A fitted model's guesses (not calculations):

amorphous Al37Mn28Hf22Ba13 oxide was studied in ML-DFT-r2SCAN (remark: a learned potential made the glass), where its static k value equals 12.7.
amorphous Si62Ba28Hf10 oxide was studied in ML-DFT-r2SCAN (remark: a learned potential made the glass), where its static k value equals 8.5.
amorphous Zr27Si3.3Ta2.6O67.1 was studied in ML-DFT-r2SCAN (remark: a learned potential made the glass), where its static k value equals 21.2.
Within ML-DFT-r2SCAN, amorphous Te23.3Zn7.5Zr5O64.2 (remark: a learned potential made the glass) is found to have a static k value of 18.6.
Within ML-DFT-r2SCAN, amorphous Hf24.8Al14.6O38.8N21.8 (remark: a learned potential made the glass) is found to have a static k value of 18.3.
Within ML-DFT-r2SCAN, amorphous titanium-nitrogen-oxygen-hydrogen (82 at.% Ti, 9 at.% N, 5 at.% O and 4 at.% H, mass density 2.172 g cm⁻³) (remark: a learned potential made the glass) is found to have a static k value of 16.1.
Within ML-DFT-r2SCAN, amorphous Sn53Ga28Ni19 oxide (remark: a learned potential made the glass) is found to have a static k value of 13.8.
amorphous strontium-nitrogen-hydrogen (43 at.% Sr, 23 at.% N and 34 at.% H, mass density 1.898 g cm⁻³) was studied in ML-DFT-r2SCAN (remark: a learned potential made the glass), where its static k value equals 12.6.